Machine-learning estimates, not calculations

{"compound": "β-Ga2O3", "space_group": "C2/m", "system": "In on Ga's site next to Mo on Ga's site", "method": "ML-predicted hybrid DFT (HSE06)", "association energy (isolated defects minus complex) for Fermi level at the host's own trapped hole's level [eV]": -0.08}